Machine-learning estimates, not calculations

At the ML-estimated r2SCAN+rVV10 level, hexagonal Os (0001) deposited on orthorhombic Mo2C (111) shows a separation work of 4.7 J/m².

According to ML-estimated r2SCAN+rVV10, Pm-3m YPt3(100) on Pnma Bi2S3(100) (remark: this method failed a lab check: work of separation) has a separation work of 1.6 J/m².

At the ML-estimated r2SCAN+rVV10 level, hexagonal Ti2GaN (0001) deposited on tetragonal TaO2 (110) shows a separation work of 3.7 J/m².

At the ML-estimated r2SCAN+rVV10 level, cubic V (111) deposited on cubic BN (110) (remark: this method failed a lab check: work of separation) shows a separation work of 3.1 J/m².

At the ML-estimated r2SCAN+rVV10 level, I4/mmm NbGa3(001) on P63/mmc LiNbO2(0001) (remark: this method failed a lab check: work of separation) shows a separation work of 0.8 J/m².

At the ML-estimated r2SCAN+rVV10 level, tetragonal Mo2B (211) deposited on hexagonal Ru (0001) shows a separation work of 5.5 J/m².

According to ML-estimated r2SCAN+rVV10, hexagonal CdS (10-10) deposited on tetragonal ScVO4 (100) has a separation work of 0.3 J/m².

At the ML-estimated r2SCAN+rVV10 level, cubic V3Si (111) deposited on trigonal Pd3P2S8 (0001) (remark: this method failed a lab check: work of separation) shows a separation work of 3.3 J/m².

At the ML-estimated r2SCAN+rVV10 level, tetragonal In (101) deposited on tetragonal Na2HgO2 (001) (remark: this method failed a lab check: work of separation) shows a separation work of 0.5 J/m².

According to ML-estimated r2SCAN+rVV10, Im-3m Cr(111) on P63/mmc PdTe(10-10) has a separation work of 2.8 J/m².

According to ML-estimated r2SCAN+rVV10, I41/amd WB(001) on Pm-3m SrTiO3(100) (remark: this method failed a lab check: work of separation) has a separation work of 1.5 J/m².

According to ML-estimated r2SCAN+rVV10, Rh (111)/Ga-terminated Ti2GaC (0001) (remark: this method has passed no lab check, and failed one on pairs that react) has an ideal work of separation (W_sep) of 4.5 J/m².